Estimates, from a fitted model

Columns: ML-estimated electron affinity [electronvolts]; ML-estimated volume per atom [Å³]
TiS1.8Si0.2 = 4.62 18.22
Ag3Ca6N6NaRb2 = 1.64 19.91
Rb1.6Cs0.4Ag2GeS4 = 2.30 26.7
AlC2SeO2Cl5 = 2.78 24.7
Cl3RbSn [Pm-3m] = 3.52 33.0
Gd0.95Lu0.05NbO4 = 2.07 12.63
Ba3GeSe5 = 2.74 30.9
CdGaSbSe [R3m] = 4.12 28.1